Machine-learning estimates, not calculations

{"formula": "2H-WS2", "sg": "P63/mmc", "case": "Hf on W's site next to N on S's site", "xc": "ML-HSE06 hybrid DFT", "remark": "shallow levels aren't counted", "(3-/2-) level relative to the valence band maximum [eV]": 1.34}
{"formula": "θ-Al2O3", "sg": "C2/m", "case": "Ca on Al's site next to a vacancy of Al", "xc": "ML-HSE06 hybrid DFT", "remark": "shallow levels aren't counted", "(0/+) level relative to the valence band maximum [eV]": 0.84}
{"formula": "gallium nitride (GaN)", "case": "Mo-for-Ga substitution adjacent to a P-for-N substitution (Mo_Ga–P_N)", "xc": "ML-predicted HSE06 hybrid DFT", "remark": "shallow levels aren't counted", "(2+/3+) level relative to the valence band maximum [eV]": 0.77}
{"formula": "silicon (Si)", "case": "substitutional Sb dopant adjacent to a Co interstitial defect (Sb_Si–Coᵢ)", "xc": "ML-HSE06 hybrid DFT", "remark": "shallow levels aren't counted", "(0/+) level relative to the valence band maximum [eV]": 0.98}
{"formula": "magnesium oxide (MgO)", "case": "B-for-Mg substitution adjacent to a Cd-for-Mg substitution (B_Mg–Cd_Mg)", "xc": "surrogate HSE06 hybrid DFT", "remark": "shallow levels aren't counted", "acceptor ionization energy (-/0) [eV]": 5.89}
{"formula": "hexagonal lanthana", "sg": "P3̄m1, no. 164", "case": "C-for-O substitution adjacent to a Ga-for-La substitution (C_O–Ga_La)", "xc": "ML-predicted HSE06 hybrid DFT", "remark": "shallow levels aren't counted", "(-/2+) level relative to the valence band maximum [eV]": 3.28}
{"formula": "HfZrO4", "sg": "Pc", "case": "Ti on Zr's site next to interstitial Cu, an ordered alloy", "xc": "ML-predicted HSE06 hybrid DFT", "remark": "shallow levels aren't counted", "(3-/2-) level relative to the valence band maximum [eV]": 5.27}
{"formula": "diamond (carbon)", "case": "interstitial C adjacent to a Cu interstitial defect (Cᵢ–Cuᵢ)", "xc": "estimated HSE06 hybrid DFT", "remark": "shallow levels aren't counted", "acceptor ionization energy (-/0) [eV]": 3.49}
{"formula": "4H-silicon carbide", "case": "Au-for-Si substitution adjacent to a Be-for-Si substitution (Au_Si–Be_Si)", "xc": "ML-predicted HSE06 hybrid DFT", "remark": "shallow levels aren't counted", "(3-/2-) level relative to the valence band maximum [eV]": 1.82}
{"formula": "cadmium telluride (CdTe)", "case": "Sc-for-Cd substitution adjacent to a Mn interstitial defect (Sc_Cd–Mnᵢ)", "xc": "ML-predicted HSE06 hybrid DFT", "remark": "shallow levels aren't counted", "(0/+) level relative to the valence band maximum [eV]": 1.49}
{"formula": "HfO2", "sg": "Pca21", "case": "C on O's site next to Mn on Hf's site", "xc": "estimated HSE06 hybrid DFT", "remark": "shallow levels aren't counted", "(3+/4+) level relative to the valence band maximum [eV]": 2.47}
{"formula": "rutile germania", "sg": "P4₂/mnm, no. 136", "case": "F-for-O substitution adjacent to an Y-for-Ge substitution (F_O–Y_Ge)", "xc": "estimated HSE06 hybrid DFT", "remark": "shallow levels aren't counted", "(0/+) level relative to the valence band maximum [eV]": 0.33}
{"formula": "2H-tungsten diselenide", "sg": "P6₃/mmc, no. 194", "case": "Al-for-W substitution adjacent to a C-for-Se substitution (Al_W–C_Se)", "xc": "estimated HSE06 hybrid DFT", "remark": "shallow levels aren't counted", "acceptor ionization energy (-/0) [eV]": 0.32}
{"formula": "rutile tin dioxide", "case": "Ga-for-Sn substitution adjacent to a Si-for-Sn substitution (Ga_Sn–Si_Sn)", "xc": "estimated HSE06 hybrid DFT", "remark": "shallow levels aren't counted", "acceptor ionization energy (-/0) [eV]": 1.15}
{"formula": "gallium arsenide (GaAs)", "case": "F-for-As substitution adjacent to a Li interstitial defect (F_As–Liᵢ)", "xc": "ML-estimated HSE06 hybrid DFT", "remark": "shallow levels aren't counted", "(-/+) level relative to the valence band maximum [eV]": 0.88}
{"formula": "β-silicon nitride", "case": "Ca-for-Si substitution adjacent to a Ga-for-N substitution (Ca_Si–Ga_N)", "xc": "ML-estimated HSE06 hybrid DFT", "remark": "shallow levels aren't counted", "(4-/3-) level relative to the valence band maximum [eV]": 5.37}